Within ML-r²SCAN+U, GaIrO₃ (P1) is found to have a phonon free energy Fph(1000 K) of -193 meV/atom.

AgCrZrTe₄ (I2₁2₁2₁) was studied in ML-r²SCAN, where its phonon free energy Fph(1000 K) equals -491 meV/atom.